Estimates from a network trained on simulations for real and hypothetical materials (not calculations)

| Compound | Symmetry | Theory | Elastic tensor component C33 [GPa] |
|---|---|---|---|
| Pt9PdIrVY | #164 | ML-r2SCAN | 339 |